Rough figures, taken from calculations and perturbed at random

Q: What does approximate HSE06 give for Sn on Si's site next to interstitial Na in alpha-quartz SiO2 in P3221?
A: The ε(+/0) − E$_{v}$ is 5.22 eV.